Surrogate-model predictions

At the ML-HSE06 level, the Zn-on-Si substitution directly beside substitutional F on the O site in α-quartz SiO2 (P3221) shows an energy released by the reaction F_O(+1) + Zn_Si(0) → F_O–Zn_Si(+1) of 1.64 eV.

According to ML-estimated HSE06, As on O's site next to interstitial F in beta-Ga2O3 (remark: shallow levels aren't counted) has a location of ε(+2/0) above the valence band edge of 2.08 eV.

At the ML-estimated HSE06 level, Lu on the Sn sublattice immediately neighbouring the Ca-on-Sn substitution in rutile SnO2 (P42/mnm) shows an energy released by the reaction Ca_Sn(0) + Lu_Sn(-1) → Ca_Sn–Lu_Sn(-1) of 0.75 eV.

At the estimated HSE06 level, Ta on Ge's site next to interstitial O in alpha-Ge shows a binding energy for all-neutral constituents of 0.46 eV.

At the ML-predicted HSE06 level, Fe on Ga's site next to a vacancy of O in crystalline InGaZnO4, with Ga and Zn ordered in rows (remark: shallow levels aren't counted) shows a +2/+1 level relative to the VBM of 1.77 eV.

According to ML-predicted HSE06, the first-neighbour pair formed by Lu occupying one Al site and the Al monovacancy in θ-Al2O3 has a reaction energy gain for Lu_Al(0) + v_Al(+1) → Lu_Al–v_Al(+1) of 0.31 eV.

According to surrogate HSE06, vanadium hopping between interstitial positions in C (Fd$\bar{3}$m, No. 227) (diamond-cubic, doubly positive) has a migration barrier of 2.28 eV.

At the ML-predicted HSE06 level, Cu on Ga's site next to a vacancy of Ga in CuAu-type InGaAs2 (an ordered alloy) shows a binding energy with the Fermi level at the conduction band's bottom of -0.52 eV.